Surrogate-model predictions

formula, theory, work per unit area to separate the interface into two free surfaces [J/m²]
MgPd (110) (Pm-3m) deposited on CuAu (101) (P4/mmm), ML-estimated r²SCAN+rVV10, 2.56
LaPt2 (111) (Fd-3m) deposited on NbRh3 (111) (Pm-3m), ML-estimated r²SCAN+rVV10, 3.69
TaP (001) (I41md) deposited on Na (110) (Im-3m), ML-estimated r²SCAN+rVV10, 1.5
YPt2 (110) (Fd-3m) deposited on TiW (100) (Fd-3m) [bcc (100)], ML-estimated r²SCAN+rVV10, 4.28